Crystal & Space group & System & Functional & Remark & Result \\
\hline
amorphous Ba67Al19Zr14 oxynitride with 10% N & - & - & ML-r2SCAN & a learned potential made the glass & static dielectric constant 16.6 \\
Ca2NiZn & Amm2 & - & ML-r2SCAN & - & bulk modulus 39.4 GPa \\
Ca1 In2 S4 & Cmcm & - & ML-r2SCAN & - & hole mass 1.12 m_e \\
melt-quenched amorphous As29Ge14Si9Zr48 & - & - & ML-r²SCAN+rVV10 & a learned potential made the glass & Young's modulus 104 GPa \\
Ac2 O7 Si2 & P21/c & - & ML-r²SCAN and HSE06 & - & static permittivity 12.5 \\
Ca1 O13 P3 Rh3 & P21/m & neutral phosphorus vacancy, P-rich limit & ML-r²SCAN+U & - & defect formation energy 10.21 eV \\
Mg1 Pb1 S2 & P3m1 & (11-20) surface plane & ML-r²SCAN+rVV10 & - & ionization potential 5.46 eV \\
Ba1 In6 Pd1 & P4/mmm & - & ML-r2SCAN & - & energy of formation -0.48 eV per atom \\
SrIn2SeS3 & Fddd & (211) surface & ML-r2SCAN & - & ionization potential 5.74 eV \\
Si-terminated X1 oxyorthosilicate-structured La2SiO5(010) with a Cr(110) overlayer & - & - & ML-r²SCAN+rVV10 with HSE06 band edges & - & electron barrier 1.84 eV \\
Ge1 Mg3 Rh6 Zn10 & Cm & - & ML-HSE06 & - & estimated band gap 0.00 eV \\
TiMnNiAl & F-43m & (110) surface & ML-r²SCAN+rVV10 & - & work function 4.61 eV \\
Ag1 Cs1 Hf1 S3 & P21/m & cesium vacancy, growth conditions giving the lowest defect formation energy & ML-r²SCAN with HSE06 band edges & further charges may be stable & formation energy with Fermi level in mid gap -0.02 eV \\
face-centered cubic Re & - & Al as a dilute alloying solute & ML-r2SCAN & - & heat of solution from its element -0.47 eV \\
O1 S2 Sb2 & P-1 & substitutional boron impurity at the antimony site, growth conditions giving the lowest defect formation energy & ML-r²SCAN+rVV10 with HSE06 band edges & further charges may be stable & formation energy with Fermi level in mid gap 2.55 eV \\
film of a-Sn0.6N0.4O2.2 on GaN & - & - & ML-r²SCAN with hybrid band edges & a learned potential made the glass; this method failed a lab check & electron barrier -0.15 eV \\
In5 K1 S8 & C2/m & - & ML-r2SCAN & - & static permittivity 24.9 \\
Cd2 Ga1 Li1 O4 & Pc & (10-2) surface plane & ML-PBEsol & - & surface energy 0.89 J/m² \\
C8H6Mn2O6S3 & P21/m & - & ML-HSE06 & - & estimated band gap 3.69 eV \\
amorphous SiO2–HfO2 dielectric stack incorporating a layer of Bi–Mg–O with cation fractions of 50% Bi and 50% Mg & - & - & ML-r2SCAN & a learned potential made the glass; this method failed a lab check; the HfO2 is largely crystalline & threshold shift -0.590 V \\
Fe1 O8 Pt3 & P63mc & - & ML-r2SCAN & without LO-TO splitting & top optical phonon 652 cm⁻¹ \\
fcc Zn & - & Cu as a dilute alloying solute & ML-r2SCAN & - & heat of solution from its element 0.06 eV \\
Ca10 F2 N3 O24 V3 & P-6 & - & ML-r2SCAN & without LO-TO splitting & top optical phonon 1329 cm⁻¹ \\
Y2GeO5 & C2/c & - & ML-r2SCAN & - & mean linear thermal expansion at 300 K 5.7 ppm/K \\
Al2 Gd1 In1 O6 & Pnma & - & ML-r2SCAN & - & shear modulus 118 GPa \\
Ca3 Se1 Sn1 & Pm-3m & - & ML-r²SCAN+rVV10 & without LO-TO splitting & top optical phonon 242 cm⁻¹ \\
amorphous SiO2/HfO2 with an oxide layer of 50% Eu and 50% La, at 3.6×10¹⁴ cations/cm² & - & - & ML-r2SCAN & a learned potential made the glass; this method failed a lab check; the HfO2 is largely crystalline & threshold shift -0.547 V \\
Br1 Cl1 H6 Te9 & P-1 & - & ML-r²SCAN+rVV10 & - & hole mass 1.04 m_e \\
InAsP (P fraction 0.625)/InAsP (P fraction 0.125), coherently strained to (110)-oriented GaSb & - & - & ML-HSE06+SOC & this method failed a lab check & hole barrier from the first layer into the second -0.12 eV \\
Ho2Sc3S6 & C2/m & (20-1) surface & an ML model of the study of adsorption in HSE06+D4 (starting from r²SCAN+rVV10's structures) & - & adsorption energy of CO by HSE06+D4 -0.79 eV \\
Bi1 S4 Te1 & P2/m & (001) surface plane & ML-r²SCAN+rVV10 & - & surface energy 0.15 J/m² \\
Ge4 Ni4 Y3 & I-43m & - & ML-r2SCAN & - & estimated band gap 0.00 eV \\